Values estimated by a neural network for known or invented materials

* SrMg2S3 (space group P-3m1, no. 164), F substitutional on S: ML-DFT-HSE06 (remark: further charges may be stable) transition level above valence band (+1/0) 3.51 eV
* K2Hf(InO3)2 (space group R-3m), (0001) surface: ML-DFT-r2SCAN adsorption energy of H2O by r2SCAN -0.87 eV
* Cr3Mo3S8O8 (space group P2_1/m, no. 11): ML-DFT-r2SCAN bulk modulus 49.0 GPa
* melt-quenched amorphous aluminum silicon niobium zinc oxynitride (Si/(Al+Si+Nb+Zn) = 0.29, Nb/(Al+Si+Nb+Zn) = 0.17, Zn/(Al+Si+Nb+Zn) = 0.1, N/(N+O) = 0.09): ML-r²SCAN+rVV10 (remark: a learned potential made the glass) density 3.44 g/cm³
* NiAuAl (space group I4mm): ML-DFT-r2SCAN plasma frequency 6.86 eV
* Y12Ge5S28 (space group P1, no. 1), neutral vacant Y site, Y-rich: ML-DFT-r2SCAN formation energy 7.70 eV
* Cd2Ag4Ge2S7O(110) surface (space group Pm, no. 6): ML-r²SCAN+rVV10 ionization potential 5.93 eV
* K2NiSnSe4(100) surface (space group I4/mcm, no. 140): ML-r²SCAN+rVV10 ionization potential 5.39 eV
* LiMg3Y2 (space group Pn-3m): ML-DFT-PBEsol resistivity at 300 K 38.9 μΩ cm
* ordered MgSe0.2S0.8 (space group R-3m, no. 166): ML-DFT-r2SCAN shear modulus 55 GPa
* Ga2O3 (space group Pbcn, no. 60), Mg substitutional on Ga: ML-r²SCAN with HSE06 band edges (remark: further charges may be stable) transition level above valence band (0/-1) 1.21 eV
* crystalline Pd3HfN4 electrode on amorphous ZrO2: ML-DFT-r2SCAN (remark: a learned potential made the glass; this method failed a lab check) effective work function 4.24 eV
* NiPdPt (space group P4/nmm), (001) surface: ML-DFT-r2SCAN surface energy 1.57 J/m²
* Mg2IrO4(013) surface (space group P2/m, no. 10): ML-DFT-PBEsol surface energy 1.12 J/m²
* AuMgAlTe3 (space group Cm), at 300 K: ML-r²SCAN+rVV10 isotopically pure lattice thermal conductivity 0.95 W/(m K)
* trigonal MgAl2C2(10-11) with a cubic Si(110) overlayer: ML-r²SCAN+rVV10 with HSE06 band edges valence offset (film less substrate) 0.15 eV
* Sc2Si(001) surface (space group I4/mmm, no. 139): ML-r²SCAN+rVV10 surface energy 1.19 J/m²
* Ba5Mn2Fe5Rh2O20 (space group P321, no. 150), at 300 K: ML-r²SCAN+U isotopically pure lattice thermal conductivity 3.07 W/(m K)
* Sc2Pd4ZnIn (space group R-3m, no. 166), neutral vacant Zn site, Zn-rich: ML-DFT-r2SCAN formation energy 1.62 eV
* Ca2Zr3CdF18 (space group C2/m): ML-DFT-HSE06 predicted band gap 8.06 eV
* cubic TaN(100)/orthorhombic ScAlO3(100): ML-r²SCAN+rVV10 with HSE06 band edges (remark: this method failed a lab check) electron barrier 1.90 eV
* melt-quenched amorphous aluminum oxynitride (N/(N+O) = 0.08): ML-DFT-r2SCAN (remark: a learned potential made the glass) static dielectric constant 8.7
* LiAg3Te2 (space group P21/c), Li migration by the interstitial mechanism, charge: 1, path: the easiest: ML-HSE06 on a learned potential's paths migration barrier 0.20 eV
* melt-quenched amorphous Ge0.34Si0.05Te0.61: an ML model of a learned potential density 5.18 g/cm³
* Rb2LiBiO3(110) surface (space group P2_13, no. 198): ML-DFT-r2SCAN ionization potential 4.22 eV
* Ca5MgO6 (space group C2/m, no. 12): ML-DFT-HSE06 predicted band gap 5.57 eV
* MgFe3O(PO4)3 (space group P2_1/m, no. 11), neutral vacant O site, O-rich: ML-r²SCAN+U formation energy 3.52 eV
* tetragonal FePt(100)/tetragonal MgF2(100): ML-r²SCAN+rVV10 with HSE06 band edges (remark: this method failed a lab check) electron barrier 2.63 eV
* Ca2MgTeO6 (space group C2/m), Mg on Ca's site: ML-r²SCAN with HSE06 band edges (remark: further charges may be stable) transition level above valence band (+1/0) 0.81 eV
* cubic Au(110)/tetragonal InPS4(100): ML-r²SCAN+rVV10 with HSE06 band edges (remark: this method failed a lab check) electron barrier 1.77 eV
* LaHf4N6 (space group Cmcm), (130) surface: ML-DFT-r2SCAN work function 1.90 eV
* cubic NiO(100)/tetragonal CdZnTe2(100) [zincblende (110)] junction: ML-r²SCAN+rVV10 (remark: this method failed a lab check) work of separation 0.49 J/m²